K(110)/YF₃(001) interface | ML-r2SCAN+rVV10 (remark: this method failed a lab check) | ideal work of separation (W_sep) 0.5 J m⁻²
amorphous Si86Ti14 oxide | ML-r2SCAN+rVV10 (remark: a learned potential made the glass) | Young's modulus E 63 GPa
amorphous HfSiO₄ with a Hf₃Ni overlayer | ML-DFT (r2SCAN) (remark: a learned potential made the glass; this method failed a lab check) | eWF 3.9 eV
AlLaSrGeO₆ (011̄2) surface [#146], from the bulk band edges | ML-hybrid DFT (HSE06) | valence band maximum below the vacuum level 6.4 eV
RbDyO2 [R-3m], Cl on O's site, in the growth that favours it most | ML-r2SCAN with HSE06 band edges (remark: further charges may be stable) | formation energy ΔE_f with the Fermi level at the center of the bandgap 1.9 eV
Fm-3m GeTe(111) on P-6m2 WC(10-10) | ML-r2SCAN+rVV10 (remark: this method failed a lab check) | separation work 1.5 J m⁻²
(Sc,Te)O_x-inserted amorphous SiO₂/HfO₂ (inserted cations: 50% Sc, 50% Te) | ML-DFT (r2SCAN) (remark: a learned potential made the glass; this method failed a lab check; the HfO2 is largely crystalline) | ΔV_th -0.48 V
AgBiW₂S₈ (silver bismuth tungsten sulfide) [#12], silver hopping between interstitial positions, ion charge: 1, path: the easiest | ML-HSE06 on a learned potential's paths | activation energy for migration 0.6 eV
Pb(111) on Mo-ended Mo2B(001) (CuAl2 structure) | ML-r2SCAN+rVV10 (remark: this method failed a lab check) | ideal work of separation (W_sep) 2.6 J m⁻²
sodium manganese dioxide (001) surface [#115] | ML-r2SCAN+U | valence band maximum below the vacuum level 2.7 eV
barium metatantalate (110) surface [#139] | ML-DFT (r2SCAN) | surface energy σ 1.1 J m⁻²
Y₂ZnAl₇ intermetallic [#99] | ML-DFT-PBEsol | intrinsic resistivity at 300 K 22 μΩ·cm